Calculated results with some random noise added

Within approximate HSE06 hybrid DFT, the Mg-vacancy pair (Mg(Ga)–V(Ga)) in alpha-gallium nitride (remark: Mg_Ga–v_Ga can rearrange into a lower defect) is found to have a transition level ε(−1/−2) measured from the VBM of 1.82 eV.
The Al-Si pair (Al(Hf)–Si(Hf)) in hafnium oxide [Pca2_1] was studied in approximate HSE06 hybrid DFT, where its pair binding energy (> 0 is attractive) for Al(Hf)′ + Si(Hf)× → (Al(Hf)-Si(Hf))′ equals 0.69 eV.
The Hf-N pair (Hf(Al)–N(O)) in alpha-alumina was studied in approximate HSE06 hybrid DFT, where its transition level ε(−1/−2) measured from the VBM equals 7.79 eV.
Within approximate HSE06 hybrid DFT, the Sr-Ta pair (Sr(Hf)–Ta(Hf)) in ordered Hf0.5Zr0.5O2 [Pc] (alloy in an ordered configuration) (remark: Sr_Hf–Ta_Hf(-6) can rearrange into a lower defect; some electrons of Sr_Hf–Ta_Hf(-6) may be the host's own; Sr_Hf–Ta_Hf(-6) may not be converged; some electrons of Ta_Hf(-4) may be the host's own) is found to have a pair binding energy (> 0 is attractive) for Sr(Hf)′′ + Ta(Hf)′′′′ → (Sr(Hf)-Ta(Hf))′′′′′′ of -0.86 eV.
Within approximate HSE06 hybrid DFT, the Si-N pair (Si(C)–N(i)) in 4H-silicon carbide (remark: Si_C–N_i(+3) can rearrange into a lower defect; Si_C–N_i can rearrange into a lower defect) is found to have a transition level ε(+3/+1) measured from the VBM of 0.81 eV.
The Nb-vacancy pair (Nb(Zr)–V(O)) in monoclinic zirconia [P2_1/c] was studied in approximate HSE06 hybrid DFT, where its pair binding energy (> 0 is attractive) for Nb(Zr)′ + V(O)′ + e⁻ → (Nb(Zr)-V(O))′′′ equals 0.36 eV.